Surrogate-model predictions

## InGaZnO4 (P2/m), substitutional P on the In site as a nearest neighbour of Be at a site normally held by Ga, an ordered alloy
ML-HSE06 results
binding energy, neutral complex from neutral partners: 2.61 eV